IrAs3O9 (P-1) was studied in ML-r²SCAN, where its ionic contribution to the dielectric constant equals 3.06.
Within ML-r²SCAN, Ca3Y (P63/mmc) is found to have an imaginary part of the interband dielectric function at 5 eV of 2.50.
YSbAu4Al2 (R-3m) was studied in ML-r²SCAN, where its atomisation energy per atom including spin-orbit effects equals 4.02 eV/atom.
Within ML-r2SCAN+rVV10, Rb2LiYBr6 (Fm-3m) is found to have a valence-band separation E$_{v1}$ − E$_{v2}$ of 0.000 eV.